Surrogate-model predictions

* 4H-SiC, Ba interstitial in charge state +2: ML-estimated r2SCAN migration barrier 2.28 eV
* bixbyite Sc2O3, Be_Sc + V_Sc complex with charge -4: estimated HSE06 kinetic barrier to long-range diffusion 1.97 eV
* bixbyite In2O3, nearest-neighbor pair of a Be_i interstitial and a Zr atom occupying an In site: surrogate HSE06 binding energy (positive if they attract) (Fermi level at mid-gap) -0.73 eV
* bulk 2H-WSe2, complex of substitutional Mn on the W sublattice and N on the Se site: estimated HSE06 (remark: shallow levels aren't counted) E(0/-1) − E_VBM 1.01 eV
* HfZrO4 (space group Pc), Y_Zr-F_i complex, an ordered alloy: surrogate HSE06 binding energy of the pair in charge state -1 0.36 eV
* alpha-quartz SiO2, complex of C on the Si site and Cd in place of one Si atom: ML-estimated HSE06 (remark: shallow levels aren't counted) E(0/-1) − E_VBM 1.98 eV
* α-Al2O3, Ga_Al-Te_O pair: ML-predicted HSE06 (remark: shallow levels aren't counted) transition level above valence band (+4/+3) 0.59 eV
* wurtzite GaN, O at an interstitial site and a single Cl atom replacing N side by side: ML-HSE06 (remark: shallow levels aren't counted) transition level for +2/0 relative to the VBM 1.41 eV
* monoclinic ZrO2 (space group P21/c), La on the Zr sublattice paired with the Si-on-O substitution at nearest-neighbour distance: ML-HSE06 (remark: shallow levels aren't counted) transition level for -2/-3 relative to the VBM 3.82 eV
* diamond cubic Si, interstitial Be adjacent to interstitial vanadium: estimated HSE06 hybrid DFT (remark: shallow levels aren't counted) donor level (0/+1) above E$_v$ 1.01 eV
* monoclinic HfO2 (space group P21/c), nearest-neighbour pair of substitutional Be on the Hf site and one Ta atom in place of a host Hf atom: estimated HSE06 fixed-charge binding energy for Be_Hf(-2) + Ta_Hf(0) → Be_Hf–Ta_Hf(-2) 0.23 eV
* sinoite (Si2N2O), nearest-neighbor pair of a Sr atom occupying a Si site and a Be_Si substitution: ML-estimated HSE06 (remark: shallow levels aren't counted) +1/0 level relative to the VBM 0.71 eV
* wurtzite AlN, C on Al's site next to interstitial Ni: ML-predicted HSE06 (remark: shallow levels aren't counted) +2/+1 thermodynamic level (from VBM) 1.73 eV
* h-BN (space group P63/mmc), Ge on the B sublattice and C substituting for N side by side: ML-HSE06 binding energy (positive if they attract) (Fermi level at mid-gap) 2.22 eV
* monoclinic Ga2O3, Cl interstitial adjacent to Cu substituting for Ga: ML-estimated HSE06 neutral binding energy 2.29 eV
* beta-Si3N4, Ag_Si-B_Si pair: estimated HSE06 (remark: shallow levels aren't counted) transition level below conduction band (-3/-4) 1.99 eV